Learned estimates of DFT results for known or invented materials (not first-principles results).

Within ML-r2SCAN, Ag$_{2}$ZnGeSe$_{4}$ (space group Pmn2$_{1}$, #31) is found to have an ε$_{elec}$ from r2SCAN of 8.2.
Within ML-r2SCAN, Na$_{2}$Ni(SeO$_{4}$)$_{2}$ (space group R$\bar{3}$m, #166) is found to have an ε$_{elec}$ from r2SCAN of 2.96.
HfSnGeO$_{6}$ (space group P4$_{2}$nm, #102) was studied in ML-r2SCAN, where its high-frequency dielectric constant equals 4.19.
Within ML-r2SCAN, HfBeIn2GeN6 (space group Pc) is found to have a high-frequency dielectric constant of 6.63.
DyBi2O4I (space group P4/mmm) was studied in ML-r2SCAN, where its high-frequency dielectric constant equals 5.97.
RaSmBePSe$_{2}$ (space group Cmcm, #63) was studied in ML-r2SCAN, where its ε$_{elec}$ from r2SCAN equals 7.05.
AlO(OH) (space group P2$_{1}$/m, #11) was studied in ML-HSE06, where its high-frequency dielectric constant equals 2.77.
Within ML-r2SCAN and r2SCAN+rVV10, ordered HgSn$_{0.5}$Si$_{0.5}$P$_{2}$ (space group I$\bar{4}$, #82) is found to have a high-frequency dielectric constant of 12.9.
Within ML-r2SCAN, Lu2O2(CN2) (space group P-3m1) is found to have an ε$_{elec}$ from r2SCAN of 3.87.
Ca2Al2O5 (space group Ima2) was studied in ML-HSE06, where its high-frequency dielectric constant equals 3.10.
Within ML-r2SCAN and HSE06, Sm3MnAlS7 (samarium manganese aluminum sulfide) (space group #173) is found to have a high-frequency dielectric constant of 6.26.
BaTmCuS$_{3}$ (space group Cmcm, #63) was studied in ML-r2SCAN+U and HSE06, where its high-frequency dielectric constant equals 5.62.
Sn$_{5}$Te$_{2}$I$_{6}$ (space group C2/m, #12) was studied in ML-r2SCAN and r2SCAN+rVV10, where its high-frequency dielectric constant equals 9.8.
AgSr$_{2}$SiO$_{4}$Br (space group Cm, #8) was studied in ML-r2SCAN, where its high-frequency dielectric constant equals 3.38.
La$_{2}$NbV$_{6}$AuO$_{22}$ (space group P2$_{1}$/m, #11) was studied in ML-r2SCANh, where its high-frequency dielectric constant equals 4.08.
Co$_{2}$Mn$_{3}$Fe(PO$_{4}$)$_{6}$ (space group P1, #1) was studied in ML-HSE06, where its high-frequency dielectric constant equals 3.67.
Within ML-r2SCAN+U and HSE06, CuFe(CO3)2 (space group Amm2) is found to have a high-frequency dielectric constant of 3.43.
Within ML-HSE06, NaIrSe$_{2}$ (space group P6$_{3}$/mmc, #194) is found to have a high-frequency dielectric constant of 9.1.
Li$_{2}$BaSnO$_{4}$ (space group I$\bar{4}$2m, #121) was studied in ML-r2SCAN, where its ε$_{elec}$ from r2SCAN equals 3.45.
ScAg$_{3}$Te$_{3}$PdAu (space group P$\bar{1}$, #2) was studied in ML-r2SCAN, where its high-frequency dielectric constant equals 16.9.
Mg$_{2}$HgS$_{3}$ (space group Cc, #9) was studied in ML-HSE06, where its high-frequency dielectric constant equals 4.68.
Ca$_{6}$Mg$_{3}$SeS$_{2}$O$_{18}$ (space group P2$_{1}$/c, #14) was studied in ML-HSE06, where its high-frequency dielectric constant equals 3.05.
MgSiTeO6 (space group P312) was studied in ML-r2SCAN, where its high-frequency dielectric constant equals 3.32.
Within ML-r2SCAN+U and HSE06, MgV$_{3}$GaBO$_{8}$ (space group Pnma, #62) is found to have a high-frequency dielectric constant of 4.86.